Properties predicted by machine learning for materials that may not exist (not simulated directly).

ML-r2SCAN+rVV10 with HSE06 band edges run on rhombohedral gallium fluoride (10-14)/tetragonal copper indium diselenide (110), coincidence cell 2 finished: valence offset (film less substrate) = -5.79 eV
ML-r2SCAN+rVV10 with HSE06 band edges run on orthorhombic scandium(III) sulfide (001)/tetragonal copper indium sulfide (110) finished: valence offset (film less substrate) = -0.69 eV
ML-r2SCAN+rVV10 with HSE06 band edges run on hexagonal aluminum nitride (0001)B/hexagonal gallium(II) sulfide (0001), coincidence cell 2 finished: valence offset (film less substrate) = 0.28 eV
ML-r2SCAN+rVV10 with HSE06 band edges run on cubic thallium bromide (100)/rhombohedral cesium germanium iodide (11-20) finished: valence offset (film less substrate) = 0.02 eV
ML-r2SCAN+rVV10 with HSE06 band edges run on trigonal aluminum phosphate (10-10)/cubic beryllium sulfide (110) finished: valence offset (film less substrate) = -3.80 eV
ML-r2SCAN+rVV10 with HSE06 band edges run on tetragonal Th₂N₂Te(103)/cubic boron arsenide (110) finished: valence offset (film less substrate) = -0.36 eV
ML-r2SCAN+rVV10 with HSE06 band edges run on F-43m GaP(110) on F-43m ScNiBi(110) finished: valence offset (film less substrate) = -1.07 eV
ML-r2SCAN+rVV10 with HSE06 band edges run on tetragonal AlInAs₂(112) [zincblende (110)]/hexagonal chromium disilicide (10-10) finished: valence offset (film less substrate) = -0.40 eV